These calculated values have been blurred a little, so none is exact

{"compound": "germanium (Ge)", "system": "Al-In pair (Al_{Ge}–In_{Ge})", "method": "approximate HSE06 hybrid DFT", "association energy (positive = bound) for Fermi energy at mid-gap [eV]": -0.23}
{"compound": "4H-carborundum", "system": "Ge-vacancy pair (Ge_{Si}–Va_{C})", "method": "approximate HSE06 hybrid DFT", "association energy (positive = bound) for (Ge_{Si}–Va_{C})′′ formed from Ge_{Si}× + Va_{C}′′ [eV]": 0.78}
{"compound": "monoclinic gallium sesquioxide", "system": "Hf-O pair (Hf_{Ga}–O_{i})", "method": "approximate HSE06 hybrid DFT", "association energy (positive = bound) for (Hf_{Ga}–O_{i})′ formed from Hf_{Ga}• + O_{i}′′ [eV]": 2.31}
{"compound": "monoclinic HfO2", "space_group": "P21/c", "system": "S on O's site next to Sc on Hf's site", "method": "approximate HSE06 hybrid DFT", "remark": "a level of S_O–Sc_Hf may be missing", "association energy (positive = bound) for (S_{O}–Sc_{Hf})••• formed from S_{O}•••• + Sc_{Hf}′ [eV]": 1.46}
{"compound": "monoclinic hafnium zirconate (HfZrO4)", "space_group": "Pc", "system": "hafnium–oxygen divacancy (Va_{Hf}–Va_{O}), an ordered alloy", "method": "approximate HSE06 hybrid DFT", "remark": "the host may rearrange around v_Hf–v_O(0); v_Hf can rearrange into a lower defect", "association energy (positive = bound) for (Va_{Hf}–Va_{O})× formed from Va_{Hf}′′ + Va_{O}•• [eV]": 2.14}
{"compound": "alpha-quartz SiO2", "space_group": "P3221", "system": "P on Si's site next to P on Si's site", "method": "approximate HSE06 hybrid DFT", "remark": "the host may rearrange around P_Si–P_Si(-2)", "association energy (positive = bound) for (P_{Si}–P_{Si})′′ formed from P_{Si}′ + P_{Si}′ [eV]": 0.8}
{"compound": "rhombohedral lanthanum aluminium oxide", "system": "Ca-Hf pair (Ca_{La}–Hf_{Al})", "method": "approximate HSE06 hybrid DFT", "association energy (positive = bound) for neutral defects [eV]": 5.13}
{"compound": "aluminium nitride (AlN)", "system": "Ge-vacancy pair (Ge_{Al}–Va_{Al})", "method": "approximate HSE06 hybrid DFT", "remark": "v_Al can rearrange into a lower defect", "association energy (positive = bound) for (Ge_{Al}–Va_{Al})′′ formed from Ge_{Al}• + Va_{Al}′′′ [eV]": 1.27}
{"compound": "monoclinic indium gallium zinc oxide (InGaZnO4)", "space_group": "P2/m", "system": "Ga-vacancy pair (Ga_{Zn}–Va_{Zn}), an ordered alloy", "method": "approximate HSE06 hybrid DFT", "association energy (positive = bound) for Fermi energy at the conduction band edge [eV]": 0.95}
{"compound": "monoclinic ZrO2", "space_group": "P21/c", "system": "Cl on O's site next to Nb on Zr's site", "method": "approximate HSE06 hybrid DFT", "association energy (positive = bound) for neutral defects [eV]": 1.53}
{"compound": "α-tin(II) oxide", "space_group": "P4/nmm", "system": "In-vacancy pair (In_{Sn}–Va_{O})", "method": "approximate HSE06 hybrid DFT", "association energy (positive = bound) for (In_{Sn}–Va_{O})′ formed from In_{Sn}′ + Va_{O}× [eV]": -0.06}
{"compound": "gallium monoarsenide (GaAs)", "system": "Si-Sn pair (Si_{Ga}–Sn_{Ga})", "method": "approximate HSE06 hybrid DFT", "association energy (positive = bound) for neutral defects [eV]": -0.46}
{"compound": "sinoite (disilicon dinitride oxide)", "system": "vacancy-H pair (Va_{N}–H_{i})", "method": "approximate HSE06 hybrid DFT", "remark": "v_N–H_i can rearrange into a lower defect; v_N(+3) can rearrange into a lower defect; v_N can rearrange into a lower defect", "association energy (positive = bound) for Fermi energy at the valence band edge [eV]": -0.89}
{"compound": "molybdenite (moly disulfide)", "space_group": "P6_3/mmc", "system": "molybdenum–sulfur divacancy (Va_{Mo}–Va_{S})", "method": "approximate HSE06 hybrid DFT", "remark": "a lower state of v_Mo–v_S(-1) may be missing", "association energy (positive = bound) for (Va_{Mo}–Va_{S})′ formed from Va_{Mo}′ + Va_{S}× [eV]": 2.54}
{"compound": "zinc monoxide (ZnO)", "system": "Ga-vacancy pair (Ga_{Zn}–Va_{O})", "method": "approximate HSE06 hybrid DFT", "association energy (positive = bound) for (Ga_{Zn}–Va_{O})• formed from Ga_{Zn}• + Va_{O}× [eV]": -0.27}
{"compound": "2H-tungsten(IV) sulfide", "system": "sulfur divacancy (Va_{S}–Va_{S})", "method": "approximate HSE06 hybrid DFT", "association energy (positive = bound) for Fermi energy at mid-gap [eV]": 0.26}
{"compound": "wurtzite GaN", "space_group": "P63mc", "system": "Be on Ga's site next to In on Ga's site", "method": "approximate HSE06 hybrid DFT", "association energy (positive = bound) for (Be_{Ga}–In_{Ga})′ formed from Be_{Ga}′ + In_{Ga}× [eV]": 0.23}
{"compound": "bixbyite In2O3", "space_group": "Ia-3", "system": "Al on In's site next to Mg on In's site", "method": "approximate HSE06 hybrid DFT", "remark": "the host may rearrange around Al_In–Mg_In(+2); the host may rearrange around Mg_In(+1)", "association energy (positive = bound) for (Al_{In}–Mg_{In})•• formed from Al_{In}• + Mg_{In}• [eV]": 0.07}
{"compound": "β-trisilicon tetranitride", "system": "Hf-Mg pair (Hf_{Si}–Mg_{Si})", "method": "approximate HSE06 hybrid DFT", "association energy (positive = bound) for neutral defects [eV]": 0.74}
{"compound": "elemental silicon (Si)", "system": "Se-H pair (Se_{Si}–H_{i})", "method": "approximate HSE06 hybrid DFT", "association energy (positive = bound) for (Se_{Si}–H_{i})• formed from Se_{Si}× + H_{i}• [eV]": 1.67}
{"compound": "alpha-Al2O3", "space_group": "R-3c", "system": "C on Al's site next to Zn on Al's site", "method": "approximate HSE06 hybrid DFT", "association energy (positive = bound) for (C_{Al}–Zn_{Al})′′ formed from C_{Al}′ + Zn_{Al}′ [eV]": -0.03}
{"compound": "hexagonal lanthanum sesquioxide", "space_group": "P-3m1", "system": "Si-vacancy pair (Si_{La}–Va_{O})", "method": "approximate HSE06 hybrid DFT", "association energy (positive = bound) for (Si_{La}–Va_{O})•• formed from Si_{La}• + Va_{O}• [eV]": 0.34}
{"compound": "zinc-blende ZnS", "space_group": "F-43m", "system": "sulfur–zinc divacancy (Va_{S}–Va_{Zn})", "method": "approximate HSE06 hybrid DFT", "association energy (positive = bound) for (Va_{S}–Va_{Zn})× formed from Va_{S}•• + Va_{Zn}′′ [eV]": 2.05}
{"compound": "gallium monophosphide (GaP)", "system": "Cd-Zn pair (Cd_{Ga}–Zn_{Ga})", "method": "approximate HSE06 hybrid DFT", "association energy (positive = bound) for neutral defects [eV]": 0.19}
{"compound": "magnesium monoxide (MgO)", "system": "Na-vacancy pair (Na_{Mg}–Va_{Mg})", "method": "approximate HSE06 hybrid DFT", "association energy (positive = bound) for (Na_{Mg}–Va_{Mg})′′′ formed from Na_{Mg}′ + Va_{Mg}′′ [eV]": -0.75}
{"compound": "fluorite calcium difluoride", "system": "Na-H pair (Na_{Ca}–H_{i})", "method": "approximate HSE06 hybrid DFT", "association energy (positive = bound) for neutral defects [eV]": 5.79}
{"compound": "cubic boron nitride (BN)", "space_group": "F-43m", "system": "O-H pair (O_{N}–H_{i})", "method": "approximate HSE06 hybrid DFT", "association energy (positive = bound) for Fermi energy at the valence band edge [eV]": -0.39}
{"compound": "zinc-blende SiGe", "space_group": "F-43m", "system": "Sb on Si's site next to a vacancy of Si, an ordered alloy", "method": "approximate HSE06 hybrid DFT", "remark": "Sb_Si–v_Si(0) can rearrange into a lower defect; Sb_Si–v_Si can rearrange into a lower defect", "association energy (positive = bound) for (Sb_{Si}–Va_{Si})× formed from Sb_{Si}• + Va_{Si}′ [eV]": 0.92}
{"compound": "cubic scandium sesquioxide", "space_group": "Ia-3", "system": "Mg-Mg pair (Mg_{Sc}–Mg_{Sc})", "method": "approximate HSE06 hybrid DFT", "association energy (positive = bound) for neutral defects [eV]": 1.08}
{"compound": "rutile tin(IV) oxide", "system": "In-Sb pair (In_{Sn}–Sb_{Sn})", "method": "approximate HSE06 hybrid DFT", "association energy (positive = bound) for (In_{Sn}–Sb_{Sn})× formed from In_{Sn}′ + Sb_{Sn}• [eV]": 0.25}